Output of a DFT surrogate

[ML-r2SCAN+U] LiBa3RuMoO9 [P-3m1]: maximum local magnetic moment = 1.6 Bohr magnetons